Machine-learning estimates, not calculations

Pt (111) on rock salt-type MgO (001)
functional: ML-estimated r2SCAN+rVV10
remark: this method failed a lab check: a work of adhesion's change between two substrates
work of separation: 1.07 J/m²

Immm Nb3B4(001) on P21/m TaS3(10-1)
functional: ML-estimated r2SCAN+rVV10
work of separation: 2.61 J/m²

orthorhombic Ni3B (010)/CsCl-type TbZn (110)
functional: ML-estimated r2SCAN+rVV10
work of separation: 3.8 J/m²

hexagonal AuSn (0001)/cubic LiBr (100)
functional: ML-estimated r2SCAN+rVV10
remark: this method failed a lab check: work of separation
work of separation: 0.28 J/m²